Machine-learning estimates

Compound; Space group; Case; Theory; Remark; Result
Ba2YBi2; Ibam; Bi hopping between interstitial positions, path: the easiest; ML-r2SCAN+rVV10 on a learned potential's paths; -; migration barrier 0.6 eV
interface between CuAu(101) and SiC(110) (zinc blende structure); -; -; ML-r2SCAN+rVV10 with HSE06 band edges; -; electron barrier 0.7 eV
Hf2ReAl; Fm-3m; -; ML-r2SCAN; -; plasma frequency 2.7 eV
TlSiSe3; R-3; -; ML-r2SCAN+rVV10; -; predicted band gap 0.5 eV
BiSc3Te6; P2/m; -; ML-r2SCAN+rVV10; -; hole mass 0.4 m_e
single-layer PtS2/Ti2CCl2; -; -; ML-r2SCAN+rVV10; -; unrelaxed work of separation 0.2 J/m²
Sc3CrO6 (0001); R-3; -; ML-r2SCAN; -; ionization energy 4.5 eV
BiY2S3F3 (110); P2/c; -; ML-r2SCAN; -; surface energy 0.6 J/m2
CdZnO2; Pna21; temperature: 300; ML-r2SCAN; -; mean lattice thermal conductivity with one isotope of each element at 300 K by the Boltzmann equation in r2SCAN 9 W/(m K)
NaBiTeSe; F-43m; neutral Se monovacancy, Se-rich; ML-r2SCAN; -; defect formation energy 2.5 eV
a-Al0.44La0.32Si0.18Ti0.06O1.62; -; -; ML-HSE06; a learned potential made the glass; predicted gap with tail states 5.1 eV
Al26Si14Zr60 metallic glass; -; -; ML-r2SCAN; a learned potential made the glass; formation energy -0.4 eV/atom
Mg2HfZr4ThN8; C2/m; -; ML-r2SCAN; -; bulk modulus 221 GPa
YPt2Au; Immm; -; ML-r2SCAN; -; predicted band gap 0.0 eV
TlPt2S3; R-3m; -; ML-evGW0; -; predicted band gap 1.6 eV
Ca4SiN4; P21/c; neutral N monovacancy, N-rich; ML-r2SCAN; -; defect formation energy 3.2 eV
single-layer ZrS2/Td-WTe2; -; -; ML-r2SCAN+rVV10; -; unrelaxed work of separation 0.3 J/m²
film of BaSnF6(11-20) [R-3] on SnO2(110) [P42/mnm]; -; -; ML-r2SCAN+rVV10 with HSE06 band edges; -; valence offset (film less substrate) -3.0 eV
Li2In2TeS3; C2; substitutional O on the S site, in the growth that favours it most; ML-r2SCAN with HSE06 band edges; further charges may be stable; formation energy with Fermi level in mid gap 1.2 eV
interface between Ru(0001) and MoSi2(101) (molybdenum disilicide type); -; -; ML-r2SCAN+rVV10; this method failed a lab check; work of separation 4.7 J/m²
K2CeBiTe4; P2/m; -; ML-r2SCAN; -; shear modulus 17 GPa
Ba2CuTaTe5; Pm; Ba hopping between interstitial positions, path: the easiest; ML-r2SCAN+rVV10 on a learned potential's paths; -; migration barrier 0.7 eV
MnBiS; P213; -; ML-r2SCAN; -; electronic permittivity 18
WSi/a-SiO2; -; -; ML-r2SCAN; "a learned potential made the glass; this method failed a lab check"; effective work function 4.4 eV
amorphous Sb21Ge62Te17; -; -; ML-r2SCAN+rVV10; a learned potential made the glass; formation energy 0.1 eV/atom
NbCoRhPd; Pmmm; -; ML-r2SCAN; -; shear modulus 115 GPa
W; Im-3m; dilute Ga solute; ML-r2SCAN; -; heat of solution from its element 0.7 eV
face-centered cubic platinum; -; dilute Mn solute; ML-r2SCAN; -; heat of solution from its element -2.2 eV
a-Al0.39Hf0.33Zr0.28OxNy (N/(N+O) = 0.5); -; -; ML-r2SCAN+rVV10; a learned potential made the glass; formation energy -2.5 eV/atom
Cc Cu2SiS3(010) on Cmcm TiSi2(010); -; -; ML-r2SCAN+rVV10; this method failed a lab check; work of separation 1.9 J/m²
a-C62Ca28N10 (mass density 2.732 g cm⁻³); -; -; ML-r2SCAN+rVV10; a learned potential made the glass; Young's modulus 172 GPa
film of CdSe(0001)A [P63mc] on RbHoO2(0001) [R-3m], fit 2; -; -; ML-r2SCAN+rVV10 with HSE06 band edges; 4f levels left out; valence offset (film less substrate) -1.0 eV